What's the ML-estimated fundamental gap of Al2 Cd1 Se6 Si1? It's 3.4 eV. What's the ML-estimated static dielectric constant ε(0) of Ca3 Co1 O9 Ta2? It's 5.4.